Surrogate-model predictions

Ba (110) in contact with KTaO₃ (110); surrogate r2SCAN+rVV10 (remark: this method failed a lab check: a work of adhesion's change between two substrates); W_sep: 1.25 J m-2